crystal; method; remark; electron Schottky barrier [eV]
AlN(10-10) with a Hf2Ni overlayer; ML-r²SCAN with HSE06 band edges; this method failed a lab check; 2.55
ZnSe(001) with a ScAl3 overlayer; ML-r²SCAN with HSE06 band edges; this method failed a lab check; 0.67
H-terminated diamond(110) with a TiAl3 overlayer; ML-r²SCAN with HSE06 band edges; this method failed a lab check; 4.91
Ge(111) with a Sc3Si5 overlayer; ML-r²SCAN with HSE06 band edges; this method failed a lab check; 0.27
Hf4CuSi4 on GaN(000-1); ML-r²SCAN with HSE06 band edges; this method failed a lab check; 0.63
6H-SiC(000-1) with an YNi3 overlayer; ML-r²SCAN with HSE06 band edges; this method failed a lab check; 1.15
ZnS(001) with a ZrGa2 overlayer; ML-r²SCAN with HSE06 band edges; this method failed a lab check; 1.01
AlGaN2(10-10) with a Pd3P overlayer; ML-r²SCAN with HSE06 band edges; this method failed a lab check; 2.03
YGa2 on Ga2AsSb(001); ML-r²SCAN with HSE06 band edges; this method failed a lab check; -0.06
ZnO(10-10) with a TiPt8 overlayer; ML-r²SCAN with HSE06 band edges; this method failed a lab check; -0.03
O-terminated diamond(001) with a PdSi overlayer; ML-r²SCAN with HSE06 band edges; this method failed a lab check; 2.96
Mo8P5 on AlGaN2(0001); ML-r²SCAN with HSE06 band edges; this method failed a lab check; 1.70
Ga2AsP(110) with a VNi2Ga overlayer; ML-r²SCAN with HSE06 band edges; this method failed a lab check; 0.95
4H-SiC(0001) with a FeB4 overlayer; ML-r²SCAN with HSE06 band edges; this method failed a lab check; 0.71
TaCr2 on SiGe(110); ML-r²SCAN with HSE06 band edges; this method failed a lab check; 0.63
Si(110) with a RhGa overlayer, with segregated Li; ML-r²SCAN with HSE06 band edges; this method failed a lab check; 0.57
Si(111) with a Rh2Sn overlayer, with segregated Se; ML-r²SCAN with HSE06 band edges; this method failed a lab check; 0.50
Pd3P on 6H-SiC(0001); ML-r²SCAN with HSE06 band edges; this method failed a lab check; 1.25
InAlAs2(110) with a MoNi3 overlayer; ML-r²SCAN with HSE06 band edges; this method failed a lab check; 0.46
AlN(10-10) with a PdGa overlayer; ML-r²SCAN with HSE06 band edges; this method failed a lab check; 2.95
BeTe(110) with a MoIr overlayer; ML-r²SCAN with HSE06 band edges; this method failed a lab check; 1.65
Si(001) with a Ta2Co overlayer, with segregated P; ML-r²SCAN with HSE06 band edges; this method failed a lab check; 0.47
Ge(001) with a CaAu5 overlayer; ML-r²SCAN with HSE06 band edges; this method failed a lab check; 0.42
AlGaAs2(110) with an YCu2 overlayer; ML-r²SCAN with HSE06 band edges; this method failed a lab check; 0.72